Estimates from a network trained on simulations for real and hypothetical materials.

ML-r2SCAN gives a neutral vacant Se site (Vac_Se) in Al2TeSe2 [#109] (Se-rich) a formation energy of 3.16 eV.
ML-r²SCAN+rVV10 gives amorphous Ge17In21Se35Al27 (remark: a learned potential made the glass) a mass density of 4.76 g/cc.
ML-r²SCAN+rVV10 predicts that SnAg2Te3 [#36] (remark: without LO-TO splitting) has a highest Γ-point phonon frequency of 188 1/cm.
ML-r2SCAN predicts that AgTb2KS4 [#63] (remark: 4f levels left out) has a predicted band gap of 1.64 eV.
ML-r²SCANh predicts that Zr5TiZn12O24 [#1] has a heat of formation of -2.48 eV per atom.
ML-PBEsol gives Zr12GePb3O2 [#38] an incompressibility of 125 GPa.
ML-r2SCAN gives the Ni4TiAs2 (221) surface [#136] a work function of 4.61 eV.
ML-r²SCAN+rVV10 with HSE06 band edges predicts that CuPd(110)/LiF(110) has a φ_Bn of 6.25 eV.
ML-r2SCAN gives RhScF6 [#148] a predicted band gap of 2.39 eV.
ML-HSE06 + SOC predicts that Zn0.0625Cd0.9375Te/MgTe on CdTe(110) (remark: this method failed a lab check) has a conduction band step from Zn0.0625Cd0.9375Te to MgTe of 0.95 eV.
ML-r²SCAN+rVV10 gives a-Si23.86Al10.53Hf0.7O64.91 (remark: a learned potential made the glass) a Young's modulus of elasticity of 78 GPa.
ML-r²SCAN+rVV10 with HSE06 band edges predicts that Fm-3m MgO(100) on P-31m BaSb2O6(10-12) has a valence band step from BaSb2O6 to MgO of 1.13 eV.
ML-r²SCAN+rVV10 gives amorphous B35Zr24Co22P19 oxide (remark: a learned potential made the glass) a Young's modulus of elasticity of 69 GPa.
ML-r2SCAN predicts that Ba3O(TeO3)2 [P-1] has a hole mass of 4.2 m0.
ML-r²SCAN+rVV10 gives hexagonal NbSe2(0001)/L12 Ni3Si(111) (remark: this method failed a lab check) a work of separation of 1.68 J/m².
ML-HSE06 predicts that Mn3BrCl7 [#1] has a predicted band gap of 1.01 eV.
ML-HSE06 + SOC gives the HgxCd1−xS (x = 0.0625)/AlAs interface, strained to GaAs0.375P0.625 (001) (remark: this method failed a lab check) a valence band step from AlAs to Hg0.0625Cd0.9375S of -0.92 eV.
ML-r²SCAN+rVV10 predicts that CsTlGa2S4 [C2/c] has an incompressibility of 29.5 GPa.
ML-r²SCAN with HSE06's shift predicts that a-Al14.2Si13.1B10.1O62.6 (remark: a learned potential made the glass; this method failed a lab check) has a predicted Tauc bandgap E_g of 6.77 eV.
ML-HSE06 + SOC predicts that MgTe/Cd0.625Mg0.375Te on MgTe(001) (remark: this method failed a lab check) has a valence band step from Cd0.625Mg0.375Te to MgTe of -0.48 eV.
ML-r²SCAN with hybrid band edges predicts that amorphous Y0.7Al0.3O1.5 on Si (remark: a learned potential made the glass; this method failed a lab check) has a conduction band step from Si to Y0.7Al0.3O1.5 of 1.81 eV.
ML-r²SCAN+rVV10 predicts that the ScSbF6 (10-11) surface [#148] has an E_vac − E_VBM of 7.30 eV.
ML-r²SCAN+rVV10 predicts that amorphous Ga88Ti7Al5 oxide (remark: a learned potential made the glass) has a Young's modulus of elasticity of 118 GPa.
ML-r²SCAN+rVV10 predicts that the ML TiS3/TaC(100) interface has a work of separation without relaxation of 0.99 J/m².